Q: What does ML-r2SCAN give for NbZr3Sb4 [R3]?
A: The shear modulus μ is 59 GPa.

Task: estimate the ML-r2SCAN+rVV10 result for Cd12Mn3GeSe16 [I-43m].
Answer: shear modulus μ 12.8 GPa

Task: estimate the ML-r2SCAN result for Ca2AlNi [Pmma].
Answer: shear modulus μ 20.4 GPa

Q: What does ML-r2SCAN give for SrLi2SiTe2S2 [P21/m]?
A: The shear modulus μ is 16.0 GPa.